Machine-learning estimates, not calculations

Calculations on C2/c ZnSiO3(110) grown on F-43m AlAs(110) with ML-predicted r²SCAN+rVV10 yield an ideal work of separation of 1.12 J m-2.
With ML-predicted r²SCAN+rVV10, we obtain for C2/m Ga2O3(100) grown on P6_3/mmc MgMoN2(10-12) an ideal work of separation of 1.18 J m-2.
With ML-predicted r²SCAN+rVV10, we obtain for P6/mmm ScB2(11-20) grown on I4/mmm Mn3Ga(001) an ideal work of separation of 3.5 J m-2.
With ML-predicted r²SCAN+rVV10, we obtain for Pnma SrIn2O4(100) grown on R-3m AgScO2(0001) an ideal work of separation of 2.12 J m-2.
Calculations on Pnma Nb2C(100) grown on R-3 Y6WO12(01-12) with ML-predicted r²SCAN+rVV10 (remark: this method failed a lab check: work of separation) yield an ideal work of separation of 2.68 J m-2.
Calculations on I4/mmm NbPd3(112) grown on P6_3/mmc MoS2(0001) with ML-predicted r²SCAN+rVV10 (remark: this method failed a lab check: work of separation) yield an ideal work of separation of 1.19 J m-2.
With ML-predicted r²SCAN+rVV10, we obtain for P6_3/mmc C(0001) grown on Pmn2_1 AgCu2PS4(010) (remark: this method failed a lab check: work of separation) an ideal work of separation of 0.28 J m-2.
With ML-predicted r²SCAN+rVV10, we obtain for Pmmn Cu3Al(021) grown on I4/mmm ZrAl3(001) an ideal work of separation of 2.97 J m-2.
Calculations on Fm-3m Co2FeSi(110) grown on R3c BiAlO3(11-20) with ML-predicted r²SCAN+rVV10 (remark: this method failed a lab check: work of separation) yield an ideal work of separation of 2.07 J m-2.
Calculations on R-3m RbLaSe2(11-20) grown on I4/mmm KrF2(101) with ML-predicted r²SCAN+rVV10 yield an ideal work of separation of 2.12 J m-2.
Calculations on P4/mmm CuAu(101) on I4/mcm Mo5Ge3(110) with ML-predicted r²SCAN+rVV10 yield an ideal work of separation of 3.06 J m-2.
Calculations on I4_1/amd Zr9S2(001) grown on Pm-3m RbCaF3(100) with ML-predicted r²SCAN+rVV10 (remark: this method failed a lab check: work of separation) yield an ideal work of separation of 0.93 J m-2.
With ML-predicted r²SCAN+rVV10, we obtain for P6_3/mmc ScTe(10-13) grown on P-3m1 La2O2S(0001) (remark: this method failed a lab check: work of separation) an ideal work of separation of 1.38 J m-2.
Calculations on Fm-3m LaH2(110) on Pm-3m ZrRh3(111) with ML-predicted r²SCAN+rVV10 yield an ideal work of separation of 2.21 J m-2.
With ML-predicted r²SCAN+rVV10, we obtain for I4/mmm MoSi2(110) grown on P-6m2 GaSe(0001) (remark: this method failed a lab check: work of separation) an ideal work of separation of 0.53 J m-2.
With ML-predicted r²SCAN+rVV10, we obtain for P42/mnm TiO2(100) on Fm-3m LiI(100) an ideal work of separation of 0.26 J m-2.
With ML-predicted r²SCAN+rVV10, we obtain for a La(001) coating on KCl(110) (remark: this method failed a lab check: a work of adhesion's change between two substrates) an ideal work of separation of 0.59 J m-2.
Calculations on I4_1/amd Mo2N(001) grown on P6_3/mmc LaSeF(10-14) with ML-predicted r²SCAN+rVV10 (remark: this method failed a lab check: work of separation) yield an ideal work of separation of 1.38 J m-2.
Calculations on Fm-3m VN(100) grown on P2_1/m Ta2Se3(10-1) with ML-predicted r²SCAN+rVV10 yield an ideal work of separation of 0.79 J m-2.
Calculations on P4_2/mnm MoO2(100) grown on I4/mmm TiH2(101) with ML-predicted r²SCAN+rVV10 yield an ideal work of separation of 2.48 J m-2.
Calculations on I4/mcm Fe2B(101) grown on P6_3/mmc MnSb(10-10) with ML-predicted r²SCAN+rVV10 yield an ideal work of separation of 2.43 J m-2.
With ML-predicted r²SCAN+rVV10, we obtain for P6/mmm YGa2(10-11) grown on I4_1/amd ThCl4(101) (remark: this method failed a lab check: work of separation) an ideal work of separation of 0.56 J m-2.
With ML-predicted r²SCAN+rVV10, we obtain for Pm-3m KMgF3(100) grown on Fm-3m CaF2(110) an ideal work of separation of 0.84 J m-2.
With ML-predicted r²SCAN+rVV10, we obtain for Fm-3m YSe(100) grown on F-43m CdS(110) (remark: this method failed a lab check: work of separation) an ideal work of separation of 0.9 J m-2.